Surrogate-model predictions

alpha-gallium nitride, vacant N site complexed with Hf incorporated on the Ga sublattice | ML-DFT-HSE06 | binding energy of the complex (> 0 is attractive) for neutral defects: 1.17 eV